Machine-learning estimates, not calculations

estimated HSE06 predicts that C on O's site next to interstitial Mn in monoclinic ZrO2 (P21/c) has a reaction energy gain for C_O(-2) + Mn_i(0) → C_O–Mn_i(-2) of 0.53 eV.

estimated HSE06 predicts that H at an interstitial site and an interstitial Cl atom side by side in molybdenite (MoS2) (P63/mmc) has a binding energy (positive if they attract) (Cl_i(0) + H_i(0) → Cl_i–H_i(0)) of 1.25 eV.

ML-predicted HSE06 gives the 1NN complex of the Ba-on-Ga substitution with Sn occupying one Ga site in wurtzite GaN (P63mc) a pair binding energy (Ba_Ga(0) + Sn_Ga(+1) → Ba_Ga–Sn_Ga(+1)) of 0.14 eV.

ML-HSE06 predicts that a complex of a K atom at an interstitial site and a Li_i interstitial in bixbyite In2O3 (Ia-3) has a binding energy (Fermi level at the host's own trapped hole's level) of -0.19 eV.

ML-estimated HSE06 predicts that Ta substituting for Al as a nearest neighbour of a single Ga atom replacing Al in wurtzite AlN (P63mc) has a charge-neutral pair binding energy of 0.07 eV.

surrogate HSE06 predicts that a complex of arsenic at a gallium site and an extra, interstitial lithium atom in monoclinic Ga2O3 has a reaction energy gain for As_Ga(0) + Li_i(+1) → As_Ga–Li_i(+1) of 0.19 eV.

estimated HSE06 predicts that a complex of Cl substituting for O and a Cu atom at an interstitial site in θ-Al2O3 has a neutral-state association energy of 2.18 eV.

estimated HSE06 gives an Y_Hf substitution beside In replacing a Hf atom in HfZrO4 (Pc) (an ordered alloy) a binding energy (positive if they attract) (In_Hf(-1) + Y_Hf(-1) → In_Hf–Y_Hf(-2)) of -0.15 eV.

ML-HSE06 predicts that a complex of interstitial N and substitutional S on the C site at nearest-neighbour separation in C (Fd-3m) has a pair binding energy for a Fermi level at the valence band's top of -0.37 eV.

ML-HSE06 predicts that a K_Sr substitution beside carbon substituting for oxygen in tetragonal SrTiO3 has an energy released by the reaction C_O(+6) + K_Sr(-1) → C_O–K_Sr(+5) of 0.31 eV.

ML-HSE06 gives the Nb_Ge-Sb_Ge pair in rutile GeO2 (P42/mnm) a binding energy (Fermi level at the valence band's top) of -0.29 eV.

ML-predicted HSE06 gives a single Si atom replacing O immediately neighbouring La substituting for Ga in crystalline InGaZnO4, with Ga and Zn ordered in rows a Fermi-level-dependent binding energy at mid-gap of 0.81 eV.

ML-HSE06 gives Li occupying one Hf site paired with substitutional Cu on the Hf site at nearest-neighbour distance in polar orthorhombic HfO2 a complex binding energy, Cu_Hf(-1) + Li_Hf(0) → Cu_Hf–Li_Hf(-1) of 1.41 eV.

estimated HSE06 predicts that Ge on C's site next to P on Si's site in β-SiC has a binding energy (positive if they attract) (Ge_C(0) + P_Si(+1) → Ge_C–P_Si(+1)) of 0.44 eV.

estimated HSE06 gives Ti occupying one La site with the Ge_La substitutional defect as its nearest neighbour in hexagonal La2O3 a binding energy for all-neutral constituents of 1.53 eV.

estimated HSE06 predicts that an interstitial F atom and a single O atom replacing N side by side in orthorhombic Si2N2O has an energy released by the reaction O_N(+1) + F_i(-1) → O_N–F_i(0) of 2.33 eV.